Machine-learning estimates, not calculations

Compound & Symmetry & System & Functional & Remark & Ε(0/-1) above the valence band maximum [eV] \\
\hline
monoclinic HfO2 & P21/c & O at an interstitial site and Na occupying one Hf site side by side & ML-HSE06 & shallow levels aren't counted & 1.19 \\